Properties predicted by machine learning for possibly hypothetical materials (not first-principles results)

Calculations on Ca6N3FBr2 [P-3m1] with ML-DFT-HSE06 yield a predicted E_gap of 3.43 eV.
With ML-r²SCAN+rVV10, we obtain for tetragonal YB4(100) on top of hexagonal Li3As(0001) (remark: this method failed a lab check) an interface separation energy of 1.78 J/m2.
Calculations on the (01-15) facet of titanium(IV) carbonate (Ti(CO3)2) [R-3] (from the bulk band edges) with ML-DFT-HSE06 yield a VBM depth below vacuum of 9.32 eV.
Calculations on the (001) surface of BaClF [P4/nmm] (from the bulk band edges) with ML-DFT-r2SCAN yield a VBM depth below vacuum of 7.80 eV.
With ML-G0W0 with spin-orbit coupling, we obtain for Sc2Zn2O5 [R3m] a predicted E_gap of 4.66 eV.
With an ML model of a dielectric-dependent hybrid + spin-orbit coupling, we obtain for the interface of LaInO3 with Sr0.5Pb0.5HfO3, strained to KNbO3 (001) (remark: this method failed a lab check) a conduction band step from LaInO3 to Sr0.5Pb0.5HfO3 of -0.61 eV.
With ML-r²SCAN+rVV10, we obtain for L12 ScRh3(100) on top of tetragonal BiOI(001) (remark: this method failed a lab check) an interface separation energy of 1.03 J/m2.
With ML-r²SCAN+rVV10, we obtain for 1L-PtSe2 on a NiSi2(110) electrode a work of adhesion W_adh for rigid separation of 0.50 J/m2.
With ML-r²SCAN+U, we obtain for InP2O2N3 [P21/c] an effective mass of a hole (m*_h) of 2.14 mₑ.
With ML-r²SCAN+rVV10 with HSE06 band edges, we obtain for Fm-3m Mg2Ge(110) on F-43m ZnSe(110) a valence band step from ZnSe to Mg2Ge of 1.66 eV.
With ML-DFT-r2SCAN, we obtain for FeAl2Mn2 [P4/mbm] a predicted E_gap of 0.00 eV.
With ML-DFT-r2SCAN, we obtain for the (11-3) surface of Fe13Ge2 [C2/m] a surface formation energy of 2.21 J/m2.